These calculated values have been blurred a little, so none is exact

Task: estimate the approximate r2SCAN result for the N_O-V_O pair, q = +1 in HfO2 in Pca21 (polar orthorhombic).
Answer: migration energy (along [0 0 1]) 1.15 eV